TlCuIn2Se4 (space group I-4) by ML-hybrid DFT (HSE06) -> estimated band gap 0.79 eV
C₂₀H₃₆Cl₄O₁₀ (space group P-1, #2) by ML-hybrid DFT (HSE06) -> estimated band gap 6.26 eV
Rb3LiTiO4 (space group P21/c) by ML-hybrid DFT (HSE06) -> estimated band gap 5.21 eV
Tl₃Cu₂I₂Cl₅ (space group I4/mmm, #139) by ML-hybrid DFT (HSE06) -> estimated band gap 0.05 eV
Na₄OS (space group Pnna, #52) by ML-hybrid DFT (HSE06) -> estimated band gap 3.11 eV
CsTlSc₂S₄ (space group P-6m2, #187) by ML-hybrid DFT (HSE06) -> estimated band gap 2.14 eV
Rb₂CdNiF₆ (space group Fm-3m, #225) by ML-hybrid DFT (HSE06) -> estimated band gap 5.44 eV
AlSnTaO6 (space group P2) by ML-hybrid DFT (HSE06) -> estimated band gap 4.80 eV